compound; space group; theory; result
ScEr3S6; P2_1/m, No. 11; ML-r²SCAN; elastic constant (C13) 59 GPa
K4Ti3Se14; C2/c; ML-r2SCAN + SOC; conduction spin splitting coefficient α 0.0000 eV Å